ZnFe2O4 (space group Fd-3m), (310) facet by ML-r²SCAN -> IP 5.41 eV
amorphous Hf0.61Ti0.24Mg0.15O1.85 by ML-r²SCAN (remark: a learned potential made the glass) -> static relative permittivity εr 20.3
amorphous Hf0.59Zr0.26Al0.15O1.925 by ML-r2SCAN with HSE06's shift (remark: a learned potential made the glass; this method failed a lab check) -> predicted Tauc band gap 5.34 eV
amorphous W0.9Hf0.1O2.9 by ML-r²SCAN (remark: a learned potential made the glass) -> static relative permittivity εr 11.5
MnMgO3 (space group Immm) by ML-r²SCAN -> shear elastic modulus 90 GPa
Zn9Ga4Te11 (space group Cm), Cr on Zn's site, in the growth that favours it most by ML-r2SCAN with HSE06 band edges (remark: further charges may be stable) -> E_form (EF at midgap) 0.98 eV
interface between nickel (001) and dititanium nitride (111) (anti-rutile type) by ML-r2SCAN+rVV10 (remark: this method failed a lab check) -> work of interfacial separation per unit area 3.91 J m-2
interface between tin (100) and rhodium silicide (001) (FeSi type) by ML-r2SCAN+rVV10 (remark: this method failed a lab check) -> work of interfacial separation per unit area 1.62 J m-2
amorphous Si0.68Sc0.2Al0.09Ta0.03O1.87 by ML-r²SCAN (remark: a learned potential made the glass) -> energy of formation per atom -3.06 eV atom⁻¹
Ga2VMoO6 (space group C2/c) by ML-r2SCAN+U -> predicted energy band gap 1.59 eV
amorphous Hf0.5Al0.31Sc0.19O1.75 by ML-r2SCAN+rVV10 (remark: a learned potential made the glass) -> modulus of elasticity in tension 150 GPa
WSnS4 (space group C2/m), Sn–W antisite pair, charge: 0 by ML-r2SCAN+rVV10 -> formation energy of a close antisite pair 1.54 eV
AlAs0.375Sb0.625/In0.125Al0.875P heterojunction, (001) orientation, at the in-plane lattice constant of Al0.1875Ga0.8125P by ML-HSE06+SOC (remark: this method failed a lab check) -> valence band offset ΔEv (positive if lower in In0.125Al0.875P) 1.52 eV
Rh(001) on Mg-ended KMgF3(001) (cubic perovskite structure) by ML-r2SCAN+rVV10 with HSE06 band edges -> φBn 4.89 eV
BaLa2NiPdPt (space group Cmcm), (010) facet by ML-r2SCAN+rVV10 -> work function Φ 2.04 eV
Al2MoO6 (space group C2/c) by ML-HSE -> high-frequency relative permittivity 3.50
V(110) on SiC(10−10) (4H structure) by ML-r2SCAN+rVV10 with HSE06 band edges -> φBn 1.43 eV
La6Mg3Zn5In2Si3 (space group C2) by ML-r²SCAN -> shear elastic modulus 39.2 GPa
amorphous Zr47Ir25Ta28 by ML-r²SCAN (remark: a learned potential made the glass) -> mass density (ρ) 12.05 g/cm3
Rb2ZnF4 (space group P2_1/m), (001) facet, from the bulk band edges by ML-r2SCAN+rVV10 -> IP 6.33 eV
Nb4Pt5Sn5 (space group I-4), (103) facet by ML-r²SCAN -> surface energy 1.82 J m-2
Li9Al10O19 (space group R3) by ML-r²SCAN -> mh* 5.4 m0
LaPtSi (space group P-6m2) by ML-r²SCAN -> plasma frequency ωp 4.35 eV
Ni2GaF8 (space group P-1) by ML-r²SCAN -> electron band mass 10.8 m0
amorphous La58Fe42 oxide by ML-r2SCAN+rVV10 (remark: a learned potential made the glass) -> ΔE_form -3.14 eV atom⁻¹
Li2ZrTeS6 (space group R3) by ML-r2SCAN+rVV10 -> bulk modulus B 44.4 GPa
lead (111)/single-layer tin selenide junction by ML-r2SCAN+rVV10 with HSE06 band edges (remark: this method failed a lab check) -> φBn 0.59 eV
B in Al at 500 K by ML-r²SCAN -> grain-boundary segregation free energy ΔG_seg -0.84 eV
Rb3SrRh4O9 (space group R-3) by ML-r²SCAN -> shear elastic modulus 34.5 GPa
CsLiGa2Br8 (space group R-3) by ML-r2SCAN+rVV10 -> mh* 6.3 m0
amorphous Mo68Sc22Y10 oxide by ML-r2SCAN+rVV10 (remark: a learned potential made the glass) -> ΔE_form -2.71 eV atom⁻¹
monolayer SnO on Ti2CCl2 by ML-r2SCAN+rVV10 with HSE06 band edges (remark: this method failed a lab check) -> φBn 2.63 eV